Estimates, from a fitted model

# ML-estimated smallest direct gap [electron volts]; ML-estimated modulus of elasticity [GPa]
Cs2LaI5 | 3.98, 16
Al4GeC4 | 2.87, 250
Ca4ZrTiBrN5 | 2.73, 130
NbSi2Ag3Se8 | 1.61, 41
Y2ZrO5 | 5.42, 200
BiS0.7Se0.3I | 1.47, 31
NiSc2S4 | 1.46, 100
Be2B3H13 | 7.75, 20
(HfH3NH3)3Bi2I9 [P6_3/mmc] | 1.94, 20
K2AgBi(IBr2)2 | 2.52, 20
Pb2Al2S5 | 2.70, 48
Cs6SrGa4Cl20 | 5.89, 15
HoCo3B3S9 | 1.29, 90
GaS0.15As0.85 | 1.70, 100
Pb3Ag2Sn2Se8 | 1.09, 41
BaTi0.38Si0.62O3 | 4.86, 120
Er0.1Bi0.9AuCl6 [P-1] | 2.32, 17
Ca3ErRhO6 [R-3c] | 3.42, 180